Estimates for ideal, clean interfaces

| compound | functional | remark | W_sep [J m-2] |
|---|---|---|---|
| film of orthorhombic Cs2Se3(110) on trigonal SrMg2Sb2(0001) | ML-estimated r2SCAN+rVV10 | - | 0.4 |
| film of orthorhombic nickel monosilicide (111) on monoclinic titanium monoxide (20-1) | ML-estimated r2SCAN+rVV10 | - | 2.8 |
| magnesium(0001) deposited on zircon-type hafnium silicate (101) | ML-estimated r2SCAN+rVV10 | this method failed a lab check: a work of adhesion's change between two substrates | 1.3 |
| film of orthorhombic Pd3S(001) on orthorhombic calcium titanate (001) | ML-estimated r2SCAN+rVV10 | this method failed a lab check: work of separation | 1.1 |
| film of A15 trichromium silicide (100) on body-centered cubic tungsten(110) | ML-estimated r2SCAN+rVV10 | - | 5.1 |
| film of orthorhombic ScAlN2(100) [wurtzite (11-20)] on cubic beryllium sulfide (110) | ML-estimated r2SCAN+rVV10 | - | 0.8 |
| film of B2 LiTl(100) on ζ-Fe2N-type ditungsten carbide (111) | ML-estimated r2SCAN+rVV10 | - | 2.6 |
| P4/nmm AcOBr(001) on Pm-3m BaSnO3(100) | ML-estimated r2SCAN+rVV10 | - | 0.5 |
| barium(110) deposited on orthorhombic perovskite-type yttrium orthoaluminate (010) | ML-estimated r2SCAN+rVV10 | this method failed a lab check: a work of adhesion's change between two substrates | 2.3 |
| film of hexagonal niobium nitride (10-12) on hexagonal PtSn(10-10) | ML-estimated r2SCAN+rVV10 | - | 2.9 |
| film of cubic barium stannate (110) on tetragonal silver tetrafluoroaurate (100) | ML-estimated r2SCAN+rVV10 | - | 1.3 |
| Fm-3m Au(111) on Cmcm ZrSi(001) | ML-estimated r2SCAN+rVV10 | - | 2.7 |
| Al3Sc(111) deposited on anti-anatase-type dimolybdenum nitride (001) | ML-estimated r2SCAN+rVV10 | this method has passed no lab check, and failed one on pairs that react | 3.1 |
| film of cubic PdCu3(111) on hexagonal Ti2AlC(0001) | ML-estimated r2SCAN+rVV10 | - | 4.4 |
| film of rhombohedral diyttrium carbide (10-14) on rhombohedral trinickel diselenide (10-11) | ML-estimated r2SCAN+rVV10 | - | 2.2 |
| film of tetragonal Ti5Si4(001) on cubic SrMg(100) | ML-estimated r2SCAN+rVV10 | - | 2.2 |
| film of body-centered cubic lithium(110) on rhombohedral KPrO2(0001) | ML-estimated r2SCAN+rVV10 | this method failed a lab check: work of separation | 0.3 |
| film of body-centered cubic radium(100) on trigonal lanthanum oxide (01-11) | ML-estimated r2SCAN+rVV10 | this method failed a lab check: work of separation | 0.5 |
| film of cubic YIr2(111) on cubic yttrium dihydride (111) | ML-estimated r2SCAN+rVV10 | - | 2.4 |
| film of CsCl-type YAg(111) on cubic germanium telluride (111) | ML-estimated r2SCAN+rVV10 | this method failed a lab check: work of separation | 2.4 |
| F-43m AlP(110) on C2/c VS4(11-1) | ML-estimated r2SCAN+rVV10 | - | 0.3 |
| film of hexagonal zirconium(0001) on cubic HfRu(110) | ML-estimated r2SCAN+rVV10 | - | 4.1 |
| film of cubic calcium sulfide (100) on tetragonal lanthanum oxychloride (001) | ML-estimated r2SCAN+rVV10 | - | 0.7 |
| Pm-3m ScAl3(111) on Cmcm SrSn(001) | ML-estimated r2SCAN+rVV10 | - | 1.3 |
| film of cubic CoGa(110) on trigonal cadmium metaarsenate (10-10) | ML-estimated r2SCAN+rVV10 | this method failed a lab check: work of separation | 2.1 |
| film of cubic PtSn2(110) on B2 PrHg(110) | ML-estimated r2SCAN+rVV10 | - | 1.9 |
| film of orthorhombic silver copper sulfide (010) on ReO3-type scandium fluoride (100) | ML-estimated r2SCAN+rVV10 | - | 0.6 |
| film of B2 PrHg(111) on cubic HfRu(100) | ML-estimated r2SCAN+rVV10 | - | 3.4 |
| film of cubic gallium phosphide (110) on 4H-CdBr2(0001) | ML-estimated r2SCAN+rVV10 | - | 0.2 |
| film of orthorhombic tungsten ditelluride (001) on cubic strontium sulfide (100) | ML-estimated r2SCAN+rVV10 | this method failed a lab check: work of separation | 0.4 |
| film of cubic MgAg(110) on cubic SrMg(110) | ML-estimated r2SCAN+rVV10 | - | 1.5 |
| film of rutile-type iridium oxide (101) on tetragonal CoPt(100) | ML-estimated r2SCAN+rVV10 | - | 3.2 |